| Compound | Symmetry | Theory | Predicted band gap E_g [eV] |
|---|---|---|---|
| Ge₂CrSnS₆ | P1̄, no. 2 | ML-r²SCAN+rVV10 | 0.37 |
| RbK2ZnSb3 | Cm | ML-r²SCAN+rVV10 | 0.38 |
| Ca₂IrAl | R3m, no. 160 | ML-r2SCAN | 0.00 |
| Sr₆Sc₃SiSn₃O₂₀ | C2/m, no. 12 | ML-r²SCAN+rVV10 | 0.00 |
| BaZn₃Ga₂Nb₂O₁₂ | P4/nmm, no. 129 | ML-r2SCAN | 2.81 |
| BiLuSc2O6 | Pmn21 | ML-r2SCAN | 3.37 |
| BaP₄Ir₃Os₃ | Cmmm, no. 65 | ML-r2SCAN | 0.00 |
| Y₁₁Zr₂Pb₃N₁₀ | P6₃/mmc, no. 194 | ML-r2SCAN | 0.00 |
| Sr₃RuAg | P2₁/c, no. 14 | ML-r2SCAN | 0.00 |
| LiBa₂PaO₅ | Cmc2₁, no. 36 | ML-r²SCAN+rVV10 | 3.42 |
| Ac₄AsMn₃S₁₂ | P4̄2₁m, no. 113 | ML-r²SCAN+U | 0.35 |
| YAlSe₃ | R3m, no. 160 | ML-r²SCAN+rVV10 | 1.35 |